Estimates, from a fitted model

# ML-estimated volume per atom [Å³]
K2Ca2O3 [P21/c]: 18.21
K2CdH2SBr4: 26.7
La3CaInSe7: 26.8
RbPH4O2F4: 12.82
Mg4B7: 10.03
ScV6In6: 17.87
Dy3AlO: 20.9
BaDy2Se4: 28.4
Y3GaNiS7 [P63]: 20.2
RbPd2F5: 15.90
SrTl2Se2: 31.0
Cd2H4AuF16: 12.67
P6Cl7: 26.5
Ba3Al2In2: 33.8
CsCrW2O8 [P2/c]: 14.08
TlAsN4S6Se2F6: 19.90